MoNb2Ti3Ca4Sr2O18 (P3m1) by ML-r²SCAN+rVV10, from the Fermi surface => mean plasma frequency 1.9 eV
Au5Pd2Mn2 (Cc) by ML-r2SCAN meta-GGA => plasma frequency 4.5 eV
Ga4AuAg4 (I4/mmm) by ML-r2SCAN meta-GGA => plasma frequency 7.1 eV
VY5Au2 (I4/mmm) by ML-r2SCAN meta-GGA => plasma frequency 2.2 eV
Pt6Ir6Ni2Zr6La3 (C2/m) by ML-r2SCAN meta-GGA => plasma frequency 2.7 eV
In3MgSc2 (Cmmm) by ML-r2SCAN meta-GGA => plasma frequency 4.0 eV
VCu2In9 (P6/mmm) by ML-r2SCAN meta-GGA => plasma frequency 3.9 eV
Ni9CuZn4Y3 (Cmmm) by ML-r2SCAN meta-GGA => plasma frequency 3.5 eV
Ta2Ti4C4Sb3 (P-6m2) by ML-r2SCAN meta-GGA => plasma frequency 4.2 eV
Pd6Co3V2Mn24Zr2 (R3m) by ML-r2SCAN meta-GGA => plasma frequency 1.5 eV
GaMg3Rh (Cmcm) by ML-r2SCAN meta-GGA => plasma frequency 4.6 eV
Zn2Pt2Si3 (Cmcm) by ML-r2SCAN meta-GGA => plasma frequency 4.0 eV
Pt2Ru5Mn (Pbam) by ML-r2SCAN meta-GGA => plasma frequency 4.1 eV
Bi5Pt2Sr4 (P2/m) by ML-r²SCAN+rVV10 => plasma frequency 3.6 eV
Ru8Pd3Fe4C3 (P4/mmm) by ML-r2SCAN meta-GGA => plasma frequency 3.2 eV
MgGe2Bi2 (P3m1) by ML-r²SCAN+rVV10 => plasma frequency 2.2 eV
Fe2GeTe6 (R-3m) by ML-r²SCAN+rVV10 => plasma frequency 3.0 eV
V2AgSe4 (P3m1) by ML-r2SCAN meta-GGA => plasma frequency 1.3 eV
GaRuMnW (F-43m) by ML-r2SCAN meta-GGA => plasma frequency 2.1 eV
SnCu5GeTe3S4 (Cmm2) by ML-r2SCAN meta-GGA => plasma frequency 2.0 eV
Ru2MnMgC (P4/mmm) by ML-r2SCAN meta-GGA => plasma frequency 3.3 eV
NaNi4As12 (Im-3) by ML-r2SCAN meta-GGA => plasma frequency 3.2 eV
Au3AgMg20Ba2 (I4/mmm) by ML-r2SCAN meta-GGA => plasma frequency 3.7 eV
Sn2Al3PtBa3 (P-3m1) by ML-r2SCAN meta-GGA => plasma frequency 2.9 eV
Cu2ErSi2 (I4/mmm) by ML-r2SCAN meta-GGA => plasma frequency 5.0 eV
La7Ga9Pd4Au4 (P4/mmm) by ML-r2SCAN meta-GGA => plasma frequency 3.2 eV
InRhY4 (I4/mcm) by ML-r²SCAN, from the Fermi surface => mean plasma frequency 2.1 eV
BeV2Si3 (C2221) by ML-r2SCAN meta-GGA => plasma frequency 3.4 eV
PdCrZr2 (P4/mmm) by ML-r2SCAN meta-GGA => plasma frequency 4.3 eV
In3Y3Zr2 (Pmmm) by ML-r2SCAN meta-GGA => plasma frequency 2.8 eV
Y2CoPt4Al3 (P-4m2) by ML-r2SCAN meta-GGA => plasma frequency 3.0 eV
Zn5RuY6 (Cmmm) by ML-r2SCAN meta-GGA => plasma frequency 3.2 eV